Estimates, from a fitted model

# ML-estimated band gap [eV]; ML-estimated melting point [K]
TeCl₂ = 2.32 481
Tl₂CdGe₃Se₈ = 1.85 836
Cu1.58Ag0.42CdSiS4 = 2.53 1285
La₅As₂Se₀.₀₆S₈.₉₄Cl₃ = 2.84 1338
In2FeS3.88Se0.12 = 1.40 1368
Sn₀.₅Al₀.₅O₂ (tin aluminum oxide) = 4.63 1927
AgFe(WO₄)₂ = 2.20 1307
KGaGe₃Se₈ = 2.27 901
Rb₂EuNb₂Se₁₁ (rubidium europium niobium selenide) = 1.16 1030
Be₂GeS₄ = 3.13 1478
Yb2SiAg2S6 = 2.09 1411
CsBaC₃As₃ = 2.14 953
NaBi₃Te₅ (sodium bismuth telluride) = 0.18 882
La0.9Bi0.1VO4 = 3.16 1693
Bi₃SbTeO₉ = 2.93 1218
Er₀.₉₆Gd₀.₀₄FeO₃ (erbium gadolinium iron oxide) [Pnma] = 2.09 2034